boron hafnium oxide glass (B0.75Hf0.25O1.625) / ML-r²SCAN+rVV10 (remark: a learned potential made the glass) / tensile modulus 59 GPa